Learned estimates of DFT results for possibly hypothetical materials:

β-Al1.25Ga0.75O3/β-Al1.5Ga0.5O3 on β-AlGaO3(010) by an ML model of a dielectric-dependent hybrid+SOC (remark: this method failed a lab check) -> CBO (β-Al₁.₅Ga₀.₅O₃ − β-Al₁.₂₅Ga₀.₇₅O₃) 0.19 eV
β-(InₓGa₁₋ₓ)₂O₃ (x = 0.125)/β-Al₁.₂₅In₀.₅Ga₀.₂₅O₃ interface on β-AlIn₀.₂₅Ga₀.₇₅O₃(−201) by an ML model of a dielectric-dependent hybrid+SOC (remark: this method failed a lab check) -> CBO (β-Al₁.₂₅In₀.₅Ga₀.₂₅O₃ − β-In₀.₂₅Ga₁.₇₅O₃) 0.67 eV
PbSnO₃/Ba₀.₅Sr₀.₅Hf₀.₇₅Ti₀.₂₅O₃ interface on KNbO₃(001) by an ML model of a dielectric-dependent hybrid+SOC (remark: this method failed a lab check) -> CBO (Ba₀.₅Sr₀.₅Hf₀.₇₅Ti₀.₂₅O₃ − PbSnO₃) 0.78 eV
β-AlIn0.25Ga0.75O3/β-Al1.5Ga0.5O3 on β-Ga2O3(001) by an ML model of a dielectric-dependent hybrid+SOC (remark: this method failed a lab check) -> CBO (β-Al₁.₅Ga₀.₅O₃ − β-AlIn₀.₂₅Ga₀.₇₅O₃) 0.72 eV